Surrogate-model predictions

1. theta-Al<sub>2</sub>O<sub>3</sub>, defect pair of Zr substituting for Al and an interstitial Na atom: ML-DFT-HSE06 binding energy (positive if they attract) (Fermi level at the valence band's top) -0.41 eV
2. GaAs, defect pair of Cu substituting for Ga and Re substituting for Ga: surrogate DFT-HSE06 binding energy (positive if they attract) (Cu_Ga(-1) + Re_Ga(+1) → Cu_Ga–Re_Ga(0)) 0.85 eV
3. wurtzite AlN (space group P63mc), S on N's site next to interstitial Li: ML-estimated DFT-HSE06 binding energy (positive if they attract) (Fermi level at the valence band's top) -0.5 eV
4. α-quartz SiO<sub>2</sub> (space group P3<sub>2</sub>21), defect pair of an interstitial Be atom and interstitial O: ML-estimated DFT-HSE06 binding energy (positive if they attract) (Be_i(+2) + O_i(-2) → Be_i–O_i(0)) 4.58 eV